## BaO10Sc2Sn3 (P21/m, no. 11)
ML-HSE results
refr. index: 1.94

## Li2BeSnS4 (P-6m2)
ML-HSE results
refr. index: 2.20

## AlCrO3 (C2/c, no. 15)
ML-HSE results
refr. index: 1.93

## AgF6V (Fm-3m, no. 225)
ML-HSE results
refr. index: 1.640

## ordered Ba0.875Ca0.125P2O6 (Cm, no. 8)
ML-B3LYP, of the electrons alone, at long wavelengths results
refr. index: 1.572

## Ba3F29Ga2Pd2Y3 (P-6m2, no. 187)
ML-r2SCAN, of the electrons alone, at long wavelengths results
refr. index: 1.584

## Cl21I4Mg6Pb2Rb9 (I4/mmm, no. 139)
ML-HSE results
refr. index: 1.72

## MgMn4O12Sr3 (Ama2, no. 40)
ML-HSE results
refr. index: 2.41

## BGaLa2N6Zn3 (Pm, no. 6)
ML-r²SCAN results
refr. index: 2.60

## O12TeW3 (R-3, no. 148)
ML-HSE results
refr. index: 2.34

## YCd2GaHgS6 (P-1)
ML-HSE results
refr. index: 2.40

## CsO5Sc3 (Cmcm, no. 63)
ML-HSE06, of the electrons alone, at long wavelengths results
refr. index: 1.89

## Ag2F6SrZn (P21/c, no. 14)
ML-HSE results
refr. index: 1.569

## Ag2CdSnTe4 (P21, no. 4)
ML-HSE results
refr. index: 3.02

## BiRhSe (P213)
ML-r²SCAN results
refr. index: 5.19

## chalcopyrite AgGaTe2
ML-r2SCANh, of the electrons alone, at long wavelengths results
refr. index: 3.00

## K2Ti(NH2)6 (R-3c)
ML-HSE results
refr. index: 1.74

## ordered Sr0.5Ca0.5S (P4/mmm, no. 123)
ML-HSE results
refr. index: 2.08

## Ge6K2O15Ti (P-1, no. 2)
ML-HSE results
refr. index: 1.76

## NaLiH16N6 (R-3c)
ML-r2SCAN and r2SCAN+rVV10 results
refr. index: 1.548

## AsF7Sr (P-1, no. 2)
ML-HSE results
refr. index: 1.439

## CrO6Sr2Ta (I4/m, no. 87)
ML-HSE results
refr. index: 2.10

## Zn3BeSe4 (I-42m)
ML-r²SCAN results
refr. index: 2.49

## Au3Mo6O25SrY3 (P-1, no. 2)
ML-HSE results
refr. index: 1.99